# Output of a DFT surrogate for known or invented materials (not first-principles results)

ML-r²SCAN run on NdZnGa₃ (I4mm), (100) face finished: work function = 4.0 eV
ML-r²SCAN+rVV10 run on CsInH (R3̄m), (101̄1) face finished: work function = 2.4 eV
ML-r²SCAN run on CoAlSn (Pnma), (210) face finished: work function = 4.4 eV
ML-r²SCAN run on Hf₅Cu₃Se (P6₃/mcm), (101̄0) face finished: work function = 4.2 eV